Machine-learning estimates, not calculations

compound & theory & remark & result \\
\hline
TiO2(110) [P42/mnm] with a face-centered cubic Pb(111) overlayer & ML-predicted r2SCAN+rVV10 & this method failed a lab check: work of separation & work of separation (WoS) 0.64 J m-2 \\
Rh(001) on LaInO3(100) (orthorhombic perovskite structure) & ML-predicted r2SCAN+rVV10 & this method failed a lab check: a work of adhesion's change between two substrates & interfacial cleavage energy 2.12 J m-2 \\
Mg(0001) on top of MoB(110) & ML-predicted r2SCAN+rVV10 & this method has passed no lab check, and failed one on pairs that react & interfacial cleavage energy 2.52 J m-2 \\
Pm-3m LaCd(110) on Fm-3m Ag(110) & ML-predicted r2SCAN+rVV10 & - & work of separation (WoS) 2 J m-2 \\
I4/mmm ZrAl3(001) on Fm-3m LuS(100) & ML-predicted r2SCAN+rVV10 & - & work of separation (WoS) 1.59 J m-2 \\
trigonal MgCl2(0001) with a tetragonal CuInS2(101) overlayer & ML-predicted r2SCAN+rVV10 & - & work of separation (WoS) 0.18 J m-2 \\
Fm-3m Co2MnSn(100) on Fdd2 Ba3P4(100) & ML-predicted r2SCAN+rVV10 & this method failed a lab check: work of separation & work of separation (WoS) 2.53 J m-2 \\
2H delafossite AgAlO2(10-10) with a cubic AlAs(110) overlayer & ML-predicted r2SCAN+rVV10 & - & work of separation (WoS) 1.07 J m-2 \\
orthorhombic BaCu2S2(100) with a rhombohedral AgScO2(01-12) overlayer & ML-predicted r2SCAN+rVV10 & - & work of separation (WoS) 1.07 J m-2 \\
cubic TiPtGe(110) with an orthorhombic LaYO3(001) overlayer & ML-predicted r2SCAN+rVV10 & - & work of separation (WoS) 2.56 J m-2 \\
Na(110) on top of YF3(111) & ML-predicted r2SCAN+rVV10 & this method failed a lab check: a work of adhesion's change between two substrates & interfacial cleavage energy 0.6 J m-2 \\
rhombohedral Pd20Te7(11-20) with a cubic MgPd(110) overlayer & ML-predicted r2SCAN+rVV10 & - & work of separation (WoS) 2.33 J m-2 \\
cubic LiBr(100) with a monoclinic Ni3Sn4(001) overlayer & ML-predicted r2SCAN+rVV10 & this method failed a lab check: work of separation & work of separation (WoS) 0.37 J m-2 \\
CuAu-I-type MnPt(110) with a cubic YbHg(110) overlayer & ML-predicted r2SCAN+rVV10 & - & work of separation (WoS) 2.53 J m-2 \\
cubic Ir(100) with a L12 VRh3(111) overlayer & ML-predicted r2SCAN+rVV10 & - & work of separation (WoS) 5.59 J m-2 \\
I-42m V3S(110) on F-43m YPtSb(110) & ML-predicted r2SCAN+rVV10 & this method failed a lab check: work of separation & work of separation (WoS) 2.1 J m-2 \\